Estimated by a model fitted to DFT

[ML-r2SCAN+rVV10] Fd-3m YNi2(110) on Pbcn W2C(010): interface separation energy = 4.58 J/m2
[ML-r2SCAN+rVV10] orthorhombic MoO3(100) with an orthorhombic CoB(210) overlayer (remark: this method failed a lab check: work of separation): interface separation energy = 1.24 J/m2